ML-hybrid DFT (HSE06) predicts that In3NpCl7 (Cm) has an estimated energy band gap of 1.73 eV.

ML-hybrid DFT (HSE06) gives CaMgZr2O6 (P4/mmm) an estimated energy band gap of 3.97 eV.

ML-HSEsol predicts that OsAsS (P42nm) has an estimated energy band gap of 1.56 eV.

an ML model of an optimally tuned hybrid with spin-orbit coupling gives CaYAgTe3 (Cmcm) an estimated energy band gap of 1.53 eV.

ML-hybrid DFT (HSE06) predicts that Ge9O3N10 (R3m) has an estimated energy band gap of 3.63 eV.

ML-hybrid DFT (HSE06) predicts that Li2PuUS4 (C2/m) has an estimated energy band gap of 0.38 eV.

ML-hybrid DFT (HSE06) gives Rb5FCl4 (R-3m) an estimated energy band gap of 6.25 eV.

ML-hybrid DFT (HSE06) predicts that Fr2CsAu3F18 (R-3) has an estimated energy band gap of 4.30 eV.

ML-hybrid DFT (HSE06) predicts that Co3Ni3Te8 (C2/m) has an estimated energy band gap of 0.00 eV.

ML-hybrid DFT (HSE06) gives ScAsSe3 (P1) an estimated energy band gap of 1.24 eV.

ML-hybrid DFT (HSE06) gives CoGeMoSe6 (P63mc) an estimated energy band gap of 0.00 eV.

ML-hybrid DFT (HSE06) gives Ba2Mn(BO3)2 (C2/m) an estimated energy band gap of 4.82 eV.

ML-GW (G₀W₀@r2SCAN) gives PdGa2O5 (P212121) an estimated energy band gap of 2.68 eV.

ML-hybrid DFT (HSE06) gives AlO(NO3) (I-4) an estimated energy band gap of 5.56 eV.

ML-hybrid DFT (HSE06) predicts that CdBi3O9 (Pna21) has an estimated energy band gap of 0.18 eV.

ML-hybrid DFT (HSE06) gives ZrTiSbAs (P-3m1) an estimated energy band gap of 0.00 eV.

ML-hybrid DFT (HSE06) gives Ba9Sr18Sb2Te15As6 (P1) an estimated energy band gap of 1.85 eV.

ML-hybrid DFT (HSE06) gives Cs4As2Se5 (Cm) an estimated energy band gap of 2.45 eV.

ML-HSE06 with spin-orbit coupling predicts that In7AsP6 (R3) has an estimated energy band gap of 1.17 eV.

ML-hybrid DFT (HSE06) predicts that TlMgZnGaTe4 (I-4) has an estimated energy band gap of 1.61 eV.

ML-hybrid DFT (HSE06) predicts that Sr2AlH7 (C2/c) has an estimated energy band gap of 4.20 eV.

ML-DD-r2SCANH with spin-orbit coupling gives Hg2SnSiAs4 (I-4) an estimated energy band gap of 0.04 eV.

ML-DD-RSH-CAM with spin-orbit coupling predicts that Ti2O3S (Ima2) has an estimated energy band gap of 2.10 eV.

ML-hybrid DFT (HSE06) gives Ba3Zn2AsN13 (P21/c) an estimated energy band gap of 4.09 eV.